# Values estimated by a neural network for possibly hypothetical materials (not calculations)

When KSr7Hf4Ta4Se24 in P-43m is calculated with ML-DFT (r2SCAN), the estimated band gap is 0.00 eV.

We ran ML-DFT (r2SCAN) on Fe8Mn in Fmmm and found that its bare plasma frequency ω$_{pl}$ is 4.76 eV.